| Formula | Symmetry | System | Functional | Remark | Result |
|---|---|---|---|---|---|
| KSn2Cl5 | I4/mcm | K and Sn on each other's sites, charge: 0 | ML-r2SCAN+rVV10 | - | defect formation energy E_form of a closely spaced antisite pair 0.26 eV |
| BrCl₂Li₃ | Fdd2 | - | ML-r2SCAN+rVV10 | - | hole effective mass 3.18 mₑ |
| cubic iron (110)/cubic zirconium oxysulfide (110) | - | - | ML-r2SCAN+rVV10 with HSE06 band edges | this method failed a lab check | n-type Schottky barrier height 0.85 eV |
| zinc telluride (001)/CuGa₂ interface | - | - | ML-r2SCAN with HSE06 band edges | this method failed a lab check | n-type Schottky barrier height 1.09 eV |